ML estimates for possibly hypothetical materials:

Pd (Fm-3m), dilute Ga solute by ML-r2SCAN meta-GGA → heat of solution from its element -2.02 eV
CaMgTe2Pd2PtO10 (Imma) by ML-HSE06 hybrid DFT → estimated band gap 1.38 eV
AgMg2ScS4 (Cmmm) by ML-HSE06 hybrid DFT → estimated band gap 1.93 eV
Lu3Sn3O4F13 (Fdd2) by ML-r2SCAN meta-GGA → electron effective mass 0.56 electron masses
BaSbCr2O6 (Pcca) by ML-r2SCAN+U → electron effective mass 2.76 electron masses
CaMnZnO4 (Imma) by ML-r2SCAN+U (remark: without LO-TO splitting) → highest zone-center phonon 669 cm⁻¹
LiHgGe4AsP4 (C2/c), Ag on the Hg site, in the growth regime where the defect forms most readily by ML-r2SCAN with HSE06 band edges (remark: further charges may be stable) → formation energy with Fermi level in mid gap 0.45 eV
P-6m2 NbN(10-10) on Fm-3m CaF2(111) by ML-r2SCAN+rVV10 with HSE06 band edges (remark: this method failed a lab check) → electron barrier 4.47 eV
Sr2Ag3Ge5 (Ibam) by ML-r2SCAN meta-GGA → phonon-limited resistivity at 300 K 44.8 μΩ cm
C16H8Cl2F4Gd2 (P-1) by ML-r2SCAN+rVV10 → hole mass 5.8 m_e
O4Re3Al (Pmmm), (001) surface by ML-r2SCAN meta-GGA → adsorption energy of H by r2SCAN -0.83 eV
TiAl3 contact to Ga2AsP(110) by ML-r2SCAN with HSE06 band edges (remark: this method failed a lab check) → electron barrier 0.89 eV